Machine-learning estimates, not calculations

Fd-3m YIr2(111) on P4/mmm CuAu(110) by ML-predicted r²SCAN+rVV10 => work of separation 3.11 J/m²
NdCd (111) [Pm-3m]/MoTe2 (0001) [P63/mmc] interface by ML-predicted r²SCAN+rVV10 (remark: this method failed a lab check: work of separation) => work of separation 1.09 J/m²
VN (100) [Fm-3m]/Cu3NbSe4 (100) [P-43m] interface by ML-predicted r²SCAN+rVV10 (remark: this method failed a lab check: work of separation) => work of separation 1.02 J/m²
Al (110) [Fm-3m]/ZrGe (110) [Pnma] interface by ML-predicted r²SCAN+rVV10 => work of separation 2.13 J/m²
HoTl (100) [Pm-3m]/SrS (100) [Fm-3m] interface by ML-predicted r²SCAN+rVV10 (remark: this method failed a lab check: work of separation) => work of separation 1.07 J/m²
CaO (100) [Fm-3m]/BaMg2Sb2 (10-11) [P-3m1] interface by ML-predicted r²SCAN+rVV10 => work of separation 0.55 J/m²
BeO (10-10) [P63mc]/Sr2Sn (101) [Pnma] interface by ML-predicted r²SCAN+rVV10 => work of separation 1.02 J/m²
F-43m GaAs(100) on Pm-3m TlCl(110) by ML-predicted r²SCAN+rVV10 => work of separation 0.59 J/m²
Ir4Si5 (100) [P21/m]/Ta2GaC (0001) [P63/mmc] interface by ML-predicted r²SCAN+rVV10 => work of separation 4.11 J/m²
Pt (111) [Fm-3m]/V2Se9 (110) [C2/c] interface by ML-predicted r²SCAN+rVV10 (remark: this method failed a lab check: work of separation) => work of separation 1.51 J/m²
Mo3Ge (100) [Pm-3n]/CdAs2O6 (10-12) [P-31m] interface by ML-predicted r²SCAN+rVV10 (remark: this method failed a lab check: work of separation) => work of separation 3.17 J/m²
Pm-3m NdCd(110) on Fm-3m NdSe(100) by ML-predicted r²SCAN+rVV10 => work of separation 1.29 J/m²